Formula & Symmetry & Case & Functional & Remark & Result \\
\hline
Ni₂Se₃O₈ & C2/c & - & ML-HSE06 & - & sub-gap reflectivity R 0.097 \\
non-crystalline YSi (atomic ratio Y:Si = 37:63) & - & - & ML-r2SCAN & a learned potential made the glass & mean coordination number ⟨r⟩ 9.8 \\
MgNb2F12 & Imm2 & - & ML-r2SCAN+rVV10 and r2SCAN & - & highest shear-mode piezoelectric charge coefficient 7.5 pC/N \\
Pt₃IrRh₄ & C2/m & - & ML-r2SCAN & - & imaginary dielectric function ε2 (interband only) at 5 eV 3.96 \\
Zn₂AgRb₃F₉ & P3̄m1 & - & ML-r2SCAN & - & atomic volume 14.8 A^3/atom \\
Fe₈Sb₂O₁₅ & R32 & - & ML-r2SCAN+U and HSE06 & - & maximum polar-mode LO frequency ωLO 786 cm^-1 \\
Au2Ga2Te3S & C2 & at 300 K & ML-r2SCAN+rVV10 & - & percent 4-phonon contribution to τ⁻¹ of heat-carrying phonons 25.7 \\
Tl₄NaBr₅ & Immm & - & ML-r2SCAN+rVV10 & - & energy separation between the two lowest conduction bands 0.23 eV \\
ZnIn₂Se₄(100) (I4̄)/SnSe(111) (Cmcm) interface, coincidence cell 2 & - & - & ML-r2SCAN+rVV10 with HSE06 band edges & - & conduction-band offset (ZnIn₂Se₄ minus SnSe) -0.39 eV \\
Pa₂CaRa₃O₉ & P3̄m1 & - & ML-r2SCAN + SOC & - & SOC-induced spin-splitting parameter α (conduction band) 0.0000 eV Å \\
Al₂AuPd₂Y & P3̄m1 & - & ML-r2SCAN & - & unscreened Drude plasma frequency ħω_p 5.94 eV \\
Ni₃KNa₂O₆ & P1̄ & - & ML-r2SCAN+U+rVV10 & - & tensile modulus 134 GPa \\